Estimates from a network trained on simulations (not first-principles results)

## monoclinic AlIrZn₂ (C2)
ML-r2SCAN+rVV10 results
imaginary part of the interband dielectric function at 0.5 eV: 31.1

## orthorhombic Rb₃OBr (Pnma)
ML-r2SCAN + spin-orbit coupling results
spin-orbit-induced spin splitting in the conduction band: 0.0 meV

## tetragonal SrCeSi₂Ni₂Te₂ (P4mm)
ML-r2SCAN results
reflectance at the dip: 32.5 %

## Al₀.₆₄Zr₀.₂₁Hf₀.₁₅O₁.₆₈ glass
ML-r2SCAN with HSE06's shift results
remark: a learned potential made the glass; this method failed a lab check
index of refraction at 633 nm: 1.879

## Ca6AgAl (I4/mmm)
ML-r2SCAN results
imaginary part of the interband dielectric function at 2 eV: 4.29

## hexagonal Rh₉Zr₃La₃Si₂ (P6̄2m)
ML-r2SCAN results
imaginary part of the interband dielectric function at 1.5 eV: 25.0

## monoclinic Mo₃Zn₂O₈ (C2/c)
ML-r2SCAN results
second-order elastic constant C12: 124 GPa

## tetragonal InZn₄Mo₅ (P4/mmm)
ML-r2SCAN results
reflectance at the dip: 51.6 %

## InAlAs (In fraction 0.1875)/In₀.₈₇₅Al₀.₀₆₂₅Ga₀.₀₆₂₅P on a (001) InP substrate
ML-HSE06 + spin-orbit coupling results
estimated bandgap of In₀.₈₇₅Al₀.₀₆₂₅Ga₀.₀₆₂₅P: 1.44 eV

## monoclinic HfPb₃Na₂S₆ (C2/m)
ML-r2SCAN shifted to the HSE06 gap results
estimated absorption onset relative to the band gap: 0.593 eV

## LaReIrSi2 (I-4m2)
ML-r2SCAN results
formation enthalpy with spin-orbit coupling: -0.79 eV atom⁻¹

## monoclinic ZrCuSrS₃ (P2₁/m)
ML-r2SCAN results
imaginary part of the interband dielectric function at 3 eV: 4.70

## trigonal WIn₂O₆ (P321), neutral O-site vacancy, O-rich conditions
ML-r2SCAN results
change in total magnetic moment: 0.01 Bohr magnetons

## triclinic Pt₃Ta₂Nd₂Sr (P1)
ML-r2SCAN results
second-order elastic constant C66: 38.5 GPa

## orthorhombic ReCs₂N₃ (Cmcm)
ML-r2SCAN results
estimated E_gap with SO coupling: 1.04 eV

## tetragonal Ir₃NbAg₂Ge₄ (P4̄m2)
ML-r2SCAN results
cohesion energy: 5.10 eV atom⁻¹

## tetragonal IrRhGaB₂ (I4̄m2)
ML-r2SCAN results
cohesive energy per atom with spin-orbit coupling (SOC): 5.66 eV atom⁻¹

## alpha-zinc(II) chloride
ML-r2SCAN+rVV10 shifted to the HSE06 gap results
static refractive index n(0): 1.74

## triclinic CoFeBeSi (P1)
ML-r2SCAN results
real part of the relative permittivity at 633 nm: 4.8

## BaSrZrO4 (I4mm)
ML-r2SCAN results
CB1–CB2 separation: 0.46 eV

## rhombohedral NaBW₄Si₇N₁₆ (R3̄m)
ML-r2SCAN results
average volume per atom: 10.9 Å³ per atom

## Ag8InAl7S16 (I-4), at 300 K
ML-r2SCAN+rVV10 results
ρc_v: 1.70 MJ/(m³ K)

## Tl3AsO4 (Imm2)
ML-r2SCAN results
polaronic hole mass: 3.30 m_e

## triclinic Fe₃Ba₂O₆ (P1)
ML-r2SCAN results
logarithmic volume derivative of the magnetic moment: 0.15

## hexagonal In₂Pt₄YCa (P6̄m2)
ML-r2SCAN results
reflectance at 650 nm: 60.9 %

## monoclinic ScAcBa₂O₆ (C2/m)
ML-r2SCAN results
hole DOS effective mass: 4.7 m_e

## KY5Zr6N12 (P3m1)
ML-r2SCAN results
VLT (10 nm film): 81.0 %

## tetragonal YLaAs (P4/nmm)
ML-r2SCAN+rVV10 results
mean sound velocity vm: 2.79 km/s

## Y6Rh5Cu (Cmmm)
ML-r2SCAN results
lightness (L*): 72.4

## rhombohedral Hf₇Cu₄S₁₆ (R3m)
ML-r2SCAN results
electron density-of-states effective mass: 0.58 m_e

## tetragonal Co₄Mg₈Cu (I4/mmm)
ML-r2SCAN results
imaginary part of the interband dielectric function at 1 eV: 30.0

## AgScO2 (R-3m)
ML-r2SCAN + spin-orbit coupling results
spin-splitting parameter α of the conduction band: 0.0000 eV Å